Estimates, from a fitted model

RT ML-estimated Young modulus of Dy2La6Fe2O15: 140 GPa